crystal; method; remark; barrier height Φ_Bn [eV]
Pm-3m NbIr3 (100) on Pm-3m RbCaF3 (100); ML-r2SCAN+rVV10 with HSE06 band edges; this method failed a lab check; 2.06